Er4Lu6Mg5S20 (space group R-3m) was studied in ML-DFT-HSE06 (remark: 4f levels left out), where its estimated energy band gap equals 3.0 eV.